{"compound": "CaCoMnO₄F", "space_group": "C2/c", "method": "ML-r2SCAN+U", "splitting between the lowest CB and the next like-spin CB [eV]": 0.10}
{"compound": "K₃Sr₂NpO₆", "space_group": "C2/m", "method": "ML-r2SCAN+U", "splitting between the lowest CB and the next like-spin CB [eV]": 0.03}
{"compound": "CsScVI₆", "space_group": "P312", "method": "ML-r2SCAN+rVV10", "splitting between the lowest CB and the next like-spin CB [eV]": 0.00}
{"compound": "YTlNi₂Cl₁₀", "space_group": "P222₁", "method": "ML-r2SCAN+U", "splitting between the lowest CB and the next like-spin CB [eV]": 0.08}
{"compound": "Co3CrO4", "space_group": "Pm-3m", "method": "ML-r2SCAN+U", "splitting between the lowest CB and the next like-spin CB [eV]": 0.13}
{"compound": "K₄CeAc₃S₈", "space_group": "R3̄m", "method": "ML-r2SCAN+rVV10", "splitting between the lowest CB and the next like-spin CB [eV]": 0.00}
{"compound": "Li₂Mn(NH₂)₄", "space_group": "P2₁/c", "method": "ML-r2SCAN meta-GGA", "splitting between the lowest CB and the next like-spin CB [eV]": 0.34}
{"compound": "Li₃H₂OsS₄O₂", "space_group": "P2₁/m", "method": "ML-r2SCAN meta-GGA", "splitting between the lowest CB and the next like-spin CB [eV]": 0.02}
{"compound": "Sr₃BiVO₆", "space_group": "P2₁/c", "method": "ML-r2SCAN+U", "splitting between the lowest CB and the next like-spin CB [eV]": 0.01}
{"compound": "Na₂InCrF₈", "space_group": "Cmmm", "method": "ML-r2SCAN+U", "splitting between the lowest CB and the next like-spin CB [eV]": 0.36}
{"compound": "RbCr₃S₃", "space_group": "P6₃/m", "method": "ML-r2SCAN meta-GGA", "splitting between the lowest CB and the next like-spin CB [eV]": 0.02}
{"compound": "NaCuUSe₃", "space_group": "Cmcm", "method": "ML-r2SCAN+rVV10", "splitting between the lowest CB and the next like-spin CB [eV]": 0.03}